Output of a DFT surrogate for possibly hypothetical materials:

| Formula | Functional | Volumetric mass density [g cm⁻³] |
|---|---|---|
| amorphous Sb-Se-Si-Te (27 at.% Se, 22 at.% Si and 7 at.% Te, balance Sb) | an ML model of a learned potential | 4.82 |
| amorphous Se-Ge-Sb (24 at.% Ge and 7 at.% Sb, balance Se) | an ML model of a learned potential | 4.14 |